Estimated by a model fitted to DFT

We ran surrogate HSE06 on chlorine at a germanium site beside bismuth in place of one germanium atom in diamond-cubic Ge and found that its defect-pair binding energy for Bi_Ge(+1) + Cl_Ge(+1) → Bi_Ge–Cl_Ge(+2) is 0.91 eV. We ran surrogate HSE06 on a nearest-neighbor pair of an O interstitial and substitutional N on the O sublattice in α-quartz SiO2 and found that its binding energy (attraction positive) for N_O(-1) + O_i(-2) → N_O–O_i(-3) is -1.53 eV. When an extra, interstitial Be atom beside Al at a Hf site in hafnon, HfSiO4 is calculated with surrogate HSE06, the binding energy (positive if they attract) (between neutral defects) is 4.5 eV. We ran ML-estimated HSE06 on the Ge_B-N_B complex in hexagonal BN and found that its complex binding energy, Ge_B(-1) + N_B(-1) → Ge_B–N_B(-2) is 0.8 eV. When a Mn interstitial beside Pd substituting for Si in silicon is calculated with ML-predicted HSE06, the charge-conserving binding energy for Pd_Si(-1) + Mn_i(+1) → Pd_Si–Mn_i(0) is 1.46 eV. We ran ML-predicted HSE06 on F on Si's site next to Zn on C's site in 4H-SiC and found that its energy lowering upon pairing, F_Si(+1) + Zn_C(-2) → F_Si–Zn_C(-1) is 3.88 eV. When a single Y atom replacing Sn as a nearest neighbour of one P atom in place of a host O atom in rutile SnO2 is calculated with ML-predicted HSE06, the energy gain upon P_O(+5) + Y_Sn(-1) → P_O–Y_Sn(+4) is 2.74 eV. When the first-neighbour pair formed by the Ba-on-Si substitution and Be on the Si sublattice in SiGe, ordered as zinc blende (the real alloy is random) is calculated with ML-estimated HSE06, the energy released by the reaction Ba_Si(0) + Be_Si(-2) → Ba_Si–Be_Si(-2) is 0.58 eV.